Predictions of a model fitted to DFT

We ran ML-r²SCAN+rVV10 on ordered Mg0.2Cd0.8S (R3m, No. 160) (for T = 300 K) and found that its monoisotopic lattice thermal conductivity is 8.1 W/m·K.

We ran ML-r²SCAN+rVV10 on Pb2GeS4 (I-42m) and found that its lattice contribution to the thermal conductivity at room temperature (directional average, single isotope per element, r2SCAN + BTE) is 0.59 W/m·K.

We ran ML-DFT-r2SCAN on Li10Np5Bi2Pb3O30 (Pmma, No. 51) and found that its lattice contribution to the thermal conductivity at room temperature (directional average, single isotope per element, r2SCAN + BTE) is 2.27 W/m·K.

We ran ML-r²SCAN+rVV10 on NaCuS4 (P212121) (at 300 K) and found that its monoisotopic lattice thermal conductivity is 0.86 W/m·K.

When NaGa2F9 (P-1, No. 2) (for T = 300 K) is calculated with ML-DFT-r2SCAN, the monoisotopic lattice thermal conductivity is 2.16 W/m·K.

When AlSi2P (R3m) (at 300 K) is calculated with ML-r²SCAN+rVV10, the monoisotopic lattice thermal conductivity is 85 W/m·K.

When K2Ca2USe6 (C2/m, No. 12) (for T = 300 K) is calculated with ML-r²SCAN+rVV10, the monoisotopic lattice thermal conductivity is 1.64 W/m·K.

We ran ML-DFT-r2SCAN on CaO2 (C2/c) (at 300 K) and found that its monoisotopic lattice thermal conductivity is 12.0 W/m·K.

We ran ML-r²SCAN+rVV10 on Rb2SrI2Cl2 (I4/mmm, No. 139) and found that its lattice contribution to the thermal conductivity at room temperature (directional average, single isotope per element, r2SCAN + BTE) is 0.60 W/m·K.

We ran ML-DFT-r2SCAN on CoIr3S6 (P-1, No. 2) (temperature: 300) and found that its lattice contribution to the thermal conductivity at room temperature (directional average, single isotope per element, r2SCAN + BTE) is 15.1 W/m·K.

When chromium(III) fluoride (R-3c, No. 167) (for T = 300 K) is calculated with ML-r²SCAN+U, the monoisotopic lattice thermal conductivity is 19.5 W/m·K.

We ran ML-DFT-r2SCAN on LiGaPo2 (I-42d, No. 122) and found that its lattice contribution to the thermal conductivity at room temperature (directional average, single isotope per element, r2SCAN + BTE) is 2.82 W/m·K.